Estimates for ideal, clean interfaces

## Zr(0001) on PbWO4(101) (scheelite type)
surrogate r2SCAN+rVV10 results
remark: this method failed a lab check: a work of adhesion's change between two substrates
work of separation: 1.96 J/m²

## Bi(0001) on NbSi2(0001) (C40 type)
surrogate r2SCAN+rVV10 results
remark: this method has passed no lab check, and failed one on pairs that react
work of separation: 1.29 J/m²

## BaZrO3(100) with a PdGe(011) overlayer
surrogate r2SCAN+rVV10 results
remark: this method failed a lab check: work of separation
work of separation: 1.03 J/m²

## SrCaSi(001) with an Y6WO12(10-11) overlayer
surrogate r2SCAN+rVV10 results
work of separation: 1.45 J/m²

## MnAs(10-10) with a Ni2Si(101) overlayer
surrogate r2SCAN+rVV10 results
work of separation: 2.4 J/m²

## Amm2 KNbO3(010) on Fd-3m ZnCr2O4(100)
surrogate r2SCAN+rVV10 results
work of separation: 1.67 J/m²

## ZrB12(100) with a Ti3AlC2(0001) overlayer
surrogate r2SCAN+rVV10 results
work of separation: 4.97 J/m²

## Pm-3n V3Sb(110) on R-3 Mo3Te4(01-12)
surrogate r2SCAN+rVV10 results
work of separation: 3.02 J/m²